These calculated values have been blurred a little, so none is exact.

The approximate HSE06 hybrid DFT migration energy in the (0 0 1) plane for interstitial iron (Feᵢ) diffusion in zinc oxide ZnO (q = +2, unpaired electrons: 4) is 0.64 eV.
We report the approximate r2SCAN meta-GGA three-dimensional migration energy for interstitial hydrogen (Hᵢ) diffusion in Ni as 0.25 eV.
For interstitial lanthanum (Laᵢ) diffusion in BN (P6₃/mmc, hexagonal, q = +3), the migration energy in the (0 0 1) plane at the approximate HSE06 hybrid DFT level of theory is 0.2 eV.
Checked the approximate HSE06 hybrid DFT three-dimensional migration energy for N migration by the vacancy mechanism in ZnSe (F-43m, zinc-blende, on Se's site, paired with a vacancy of Se, charge -1) and got 3.36 eV.
Approximate r2SCAN meta-GGA puts the energy barrier for migration along [0 1 0] for interstitial beryllium (Beᵢ) diffusion in aluminum oxide Al₂O₃ (C2/m, θ-phase, q = +2) at 0.43 eV.
Checked the approximate HSE06 hybrid DFT three-dimensional migration energy for interstitial hydrogen (Hᵢ) diffusion in indium phosphide InP (q = +1) and got about 1.43 eV.
Approximate r2SCAN meta-GGA puts the three-dimensional migration energy for Cl migration by the interstitial mechanism in SiC (F-43m, 3C, charge -1) (remark: At the lowest form or the saddle a carrier is only weakly bound, and spreads over much of the supercell) at 1.43 eV.
Entry for interstitial zinc (Znᵢ) diffusion in BN (F4̄3m, zinc-blende, q = +2): approximate r2SCAN meta-GGA three-dimensional migration energy = 1.45 eV.
Property: migration energy in the (0 0 1) plane; system: diffusion of yttrium-site gallium via yttrium vacancies in YOF (R3̄m, rhombohedral, q = -3); approximate HSE06 hybrid DFT value: about 3.43 eV.
If approximate HSE06 hybrid DFT is used for interstitial cobalt (Coᵢ) diffusion in lanthanum oxide La₂O₃ (P3̄m1, hexagonal, q = +1, unpaired electrons: 2), the resulting migration energy in the (0 0 1) plane is 1.18 eV.
If approximate r2SCAN meta-GGA is used for diffusion of silicon-site sulfur via silicon vacancies in SiC (F4̄3m, 3C, q = 0, unpaired electrons: 2), the resulting three-dimensional migration energy is about 4.2 eV.
The approximate HSE06 hybrid DFT value of the three-dimensional migration energy for interstitial silver (Agᵢ) diffusion in zirconium oxide ZrO₂ (P2₁/c, monoclinic, q = +1) is 2.0 eV.
